All values below are estimates from a machine-learned model of what the named method would give, not calculations or measurements. Some random noise has been added.

For an interstitial tantalum atom neighboring an interstitial zinc atom (Ta_i–Zn_i) in diamond cubic Si, the ML-estimated hybrid DFT (HSE06) complex binding energy (neutral defects, isolated defects minus complex) is 1.0 eV.
Method: ML-estimated hybrid DFT (HSE06); property: pairing energy for neutral pair from neutral constituents (positive means attraction); structure: a vacancy of Si next to Ru on Si's site in zinc-blende SiGe (F-43m, an ordered alloy); value: 0.62 eV.
The ML-estimated DFT (r2SCAN) interface segregation energy (lowest-energy interface site minus semiconductor bulk site) for the Cu (fcc)/Ge (001) heterointerface hosting one aluminum atom in place of a host Ge atom (remark: an idealized interface) is -0.90 eV.
With the ML-estimated hybrid DFT (HSE06) functional, the pair binding energy (neutral charge states, negative if unbound) for the nearest-neighbour configuration of substitutional tellurium on the Se site and one phosphorus atom in place of a host Mo atom in 1L-MoSe2 works out to 0.55 eV.
The predicted complex binding energy (neutral defects, isolated defects minus complex) for a Na interstitial defect neighboring a Ni interstitial defect in α-Ge, using ML-estimated hybrid DFT (HSE06), is 1.2 eV.
If ML-estimated hybrid DFT (HSE06) is used for a vacant site bordered by one Zn and one Al in substitutional positions in diamond cubic Si (Fd3̄m), the resulting total binding energy (fully separated minus clustered, neutral charge states throughout) is 3.3 eV.
The short answer is that the ML-estimated hybrid DFT (HSE06) E_bind (isolated defects minus complex) for neutral defects for interstitial Cl next to interstitial vanadium in diamond cubic Si (Fd-3m) is about 0.46 eV.
Note on Sn (100) on Ta2O5 (100) with carbon impurities at 1.2e15 cm⁻² between them (remark: this method failed a lab check: a work of adhesion's change between two substrates): work of separation (relaxed separated slabs minus the joined interface, per unit area, with the impurity on its preferred side) with ML-estimated r²SCAN+rVV10 is 0.7 J m-2.
